Approximate values from a learned model for materials that may not exist:

Compound & Space group & Functional & Remark & Result \\
\hline
Al1 As1 Se1 Zn1 & R3m, No. 160 & ML-HSE06 & - & ion-clamped dielectric constant 7.07 \\
Ag1 In2 Li1 S4(1 2 1) & I$\bar{4}$, No. 82 & ML-r2SCAN & - & γ$_{surf}$ 0.60 J/m^2 \\
Ca5Rh3 & P-1 & ML-r2SCAN & - & ΔH$_{f}$ -0.33 eV atom⁻¹ \\
Ag2 Sr1 Zn3 & Cmcm, No. 63 & ML-r2SCAN & - & plasma frequency ω$_{p}$ 4.50 eV \\
Cu$_{2}$CdSnS$_{4}$(001) on Sr$_{3}$Sn$_{2}$O$_{7}$(100) & - & ML-r2SCAN+rVV10 with HSE06 band edges & - & valence band step from Sr$_{3}$Sn$_{2}$O$_{7}$ to Cu$_{2}$CdSnS$_{4}$ 1.41 eV \\
Mo1 N16 Ti7 Zn8 & P$\bar{1}$, No. 2 & ML-r2SCAN & - & ΔH$_{f}$ -0.93 eV atom⁻¹ \\
HfMo$_{2}$ contact to InAlAs$_{2}$(110) & - & ML-r2SCAN & - & energy per unit interface area 0.60 J/m^2 \\
Mn3 Mo2 Ta3 Zr1 & P4/mmm, No. 123 & ML-r2SCAN & - & ΔH$_{f}$ -0.04 eV atom⁻¹ \\
In1 O1 S3 Sm1 Sr1 & Pnma, No. 62 & ML-HSE06 & 4f levels left out & predicted band gap 3.30 eV \\
Na2SrPbO4 & I-42m & ML-r2SCAN & - & total (electronic + ionic) dielectric constant 11.0 \\
melt-quenched amorphous Ge-Ca-In (25 at.% Ca and 4 at.% In, balance Ge) & - & ML-r2SCAN+rVV10 & a learned potential made the glass & mass density (ρ) 4.55 g/cc \\
Cu1 Mg1 O7 P2 & C2, No. 5 & ML-r2SCAN+U and HSE06 & - & ion-clamped dielectric constant 2.90 \\